Machine-learning estimates, not calculations

wurtzite GaN (P63mc), As on N's site next to Y on Ga's site; ML-HSE06; pair binding energy for As_N^+1 + Y_Ga^0 -> (As_N-Y_Ga)^+1 (energy cost of separating the pair) -0.16 eV